Values estimated by a neural network for known or invented materials

We ran ML-r²SCAN+rVV10 on Tl3CeBi2Se6 (space group C2/m) and found that its conduction-band effective mass is 0.3 m₀.

We ran ML-r²SCAN+rVV10 on Cs4LiLaI10Cl10 (space group No. 4) and found that its conduction-band effective mass is 2.4 m₀.

We ran ML-r²SCAN+rVV10 on SiS (space group No. 74) and found that its conduction-band effective mass is 0.4 m₀.

We ran ML-r2SCAN meta-GGA on Ti3Ni4As4 (space group No. 215) and found that its conduction-band effective mass is 1.4 m₀.

We ran ML-r²SCAN+rVV10 on Cs6Y2ZrW2S14 (space group No. 33) and found that its conduction-band effective mass is 2.1 m₀.

We ran ML-r²SCAN+U on Cu2Mg3Si4O14 (space group No. 1) and found that its conduction-band effective mass is 9 m₀.

We ran ML-r2SCAN meta-GGA on Cu10Zn2Sb4Se13 (space group No. 121) and found that its conduction-band effective mass is 0.6 m₀.

When Y4Cu6BeSe10 (space group No. 2) is calculated with ML-r2SCAN meta-GGA, the conduction-band effective mass is 0.8 m₀.

We ran ML-r²SCAN+rVV10 on CaGd2O4 (space group Fd-3m) and found that its conduction-band effective mass is 0.7 m₀.

When Fr2VO2F4 (space group No. 139) is calculated with ML-r2SCAN meta-GGA, the conduction-band effective mass is 28 m₀.

We ran ML-r²SCAN+rVV10 on Rb2NaP (space group No. 194) and found that its conduction-band effective mass is 0.19 m₀.

We ran ML-r²SCAN+rVV10 on C15H9Br2NO3 (space group No. 1) and found that its conduction-band effective mass is 7 m₀.

We ran ML-r²SCAN+rVV10 on C7H6SiI2O2 (space group No. 14) and found that its conduction-band effective mass is 4 m₀.

We ran ML-r²SCAN+rVV10 on Li4AgI5 (space group No. 82) and found that its conduction-band effective mass is 0.4 m₀.

When Lu3IrO7 (space group No. 11) is calculated with ML-r2SCAN meta-GGA, the conduction-band effective mass is 4 m₀.

When K3Ca9Bi3AsP3 (space group No. 5) is calculated with ML-r²SCAN+rVV10, the conduction-band effective mass is 0.3 m₀.

We ran ML-r²SCAN+rVV10 on Na2RaGeTe4 (space group I-42m) and found that its conduction-band effective mass is 0.3 m₀.

When CsAg2VO4 (space group No. 122) is calculated with ML-r²SCAN+rVV10, the conduction-band effective mass is 1.2 m₀.

When C10H8Br2Mg (space group No. 4) is calculated with ML-r²SCAN+rVV10, the conduction-band effective mass is 4 m₀.

We ran ML-r²SCAN+rVV10 on Sn2H7C4Se2Cl2O3 (space group P1) and found that its conduction-band effective mass is 2.1 m₀.

We ran ML-r2SCAN meta-GGA on BaCaPdO3 (space group No. 12) and found that its conduction-band effective mass is 0.5 m₀.

When Ga3BPPb3F27 (space group No. 61) is calculated with ML-r²SCAN+rVV10, the conduction-band effective mass is 2.2 m₀.

We ran ML-r²SCAN+U on Ti5O9 (space group P-1) and found that its conduction-band effective mass is 5 m₀.

We ran ML-r²SCAN+U on CuCoV4O12 (space group P1) and found that its conduction-band effective mass is 10 m₀.

When Lu4Zn5CdO12 (space group No. 4) is calculated with ML-r2SCAN meta-GGA, the conduction-band effective mass is 0.4 m₀.

When AgZn2(PO4)2 (space group No. 14) is calculated with ML-r2SCAN meta-GGA, the conduction-band effective mass is 8 m₀.

When ZrWO5 (space group P-1) is calculated with ML-r2SCAN meta-GGA, the conduction-band effective mass is 1.5 m₀.

We ran ML-r2SCAN meta-GGA on CsMgPdF5 (space group No. 74) and found that its conduction-band effective mass is 4 m₀.

We ran ML-r2SCAN meta-GGA on NH4LiBeF4 (space group Pna21) and found that its conduction-band effective mass is 0.6 m₀.

We ran ML-r2SCAN meta-GGA on BaBiH7 (space group Pa-3) and found that its conduction-band effective mass is 0.7 m₀.

When CuBe2FeO4 (space group R-3m) is calculated with ML-r²SCAN, without spin-orbit coupling, over all directions, the conduction-band effective mass is 7 m₀.

When Rb2K2Sb2S5 (space group Cm) is calculated with ML-r2SCAN meta-GGA, the conduction-band effective mass is 1.0 m₀.